TaNi2Rb3O6 (space group C2/m) was studied in ML-HSE, where its predicted energy band gap equals 4.70 eV.
Within ML-HSE, Ba3Sr2In10Te12S8 (space group I4/mmm) is found to have a predicted energy band gap of 1.75 eV.
Within ML-HSE, BiSrCsBr6 (space group P312) is found to have a predicted energy band gap of 4.49 eV.
Ti2Cs3Br9 (space group Cmc21) was studied in ML-HSE, where its predicted energy band gap equals 2.37 eV.
Within an ML model of an optimally tuned hybrid with spin-orbit coupling, CdCeRbTe3 (space group Cmcm) is found to have a predicted energy band gap of 2.81 eV.
Within ML-HSE, La2InSbPb4O13 (space group Pc) is found to have a predicted energy band gap of 2.07 eV.
Within ML-HSE, Ca3N2 (space group C2/m) is found to have a predicted energy band gap of 2.07 eV.
Dy3Lu2Se7 (space group C2/m) was studied in ML-HSE (remark: 4f levels left out), where its predicted energy band gap equals 0.00 eV.
Within ML-HSE, Ca2W3N5 (space group R-3m) is found to have a predicted energy band gap of 0.00 eV.
HgScRbS3 (space group Cmcm) was studied in ML-G0W0 with spin-orbit coupling, where its predicted energy band gap equals 3.19 eV.
Within ML-DD-r2SCANH with spin-orbit coupling, CoV(BO3)2 (space group R-3) is found to have a predicted energy band gap of 2.79 eV.
Bi2Sn6Ag3Ir5Zr8 (space group I-43m) was studied in ML-HSEsol, where its predicted energy band gap equals 0.90 eV.
Within ML-HSE, InCr6Li2F18 (space group C2) is found to have a predicted energy band gap of 2.11 eV.
Within ML-HSE, Al4MgO4 (space group R-3m) is found to have a predicted energy band gap of 0.00 eV.
Within ML-HSE, MgTb2Te4 (space group Fd-3m) (remark: 4f levels left out) is found to have a predicted energy band gap of 1.28 eV.
Al3Tl3Cr3BiSe12 (space group P-1) was studied in ML-HSE, where its predicted energy band gap equals 0.71 eV.
Within ML-HSE, Hf2Ni4O6F3 (space group P21/m) is found to have a predicted energy band gap of 2.26 eV.
Bi2PdRuZr2 (space group I-42d) was studied in ML-HSE, where its predicted energy band gap equals 0.97 eV.
ScMgLiTeSe2 (space group R-3m) was studied in ML-HSE, where its predicted energy band gap equals 1.40 eV.
IClF6 (space group Fm-3m) was studied in ML-HSE, where its predicted energy band gap equals 3.80 eV.
Within ML-HSE, CsLuO2 (space group P63/mmc) is found to have a predicted energy band gap of 4.15 eV.
Within ML-HSE, Eu2VO4 (space group Pbca) is found to have a predicted energy band gap of 0.06 eV.
Li2Zn(CO3)2 (space group Fdd2) was studied in ML-HSE, where its predicted energy band gap equals 6.34 eV.
Cs3Te4Au4Se (space group P-1) was studied in ML-HSE, where its predicted energy band gap equals 0.33 eV.
Within ML-HSE, C13H11FS2O7 (space group P-1) is found to have a predicted energy band gap of 4.09 eV.
Y2O4 (space group C2/m) was studied in ML-HSE, where its predicted energy band gap equals 5.73 eV.
Within ML-HSE, Sn2In4K4Se11 (space group C2/c) is found to have a predicted energy band gap of 1.99 eV.
Within ML-DD-r2SCANH with spin-orbit coupling, HgZn3BeS5 (space group P-43m) is found to have a predicted energy band gap of 3.25 eV.
Within ML-HSE, Sn2MnCsO8 (space group C2/m) is found to have a predicted energy band gap of 1.34 eV.
Hf3O4N2H2 (space group C2/c) was studied in ML-HSE, where its predicted energy band gap equals 4.69 eV.
Within ML-DD-RSH-CAM with spin-orbit coupling, MoS7 (space group P1) is found to have a predicted energy band gap of 2.77 eV.
Within ML-HSE06+D3, Ga9Al3Si10 (space group R3m) is found to have a predicted energy band gap of 0.51 eV.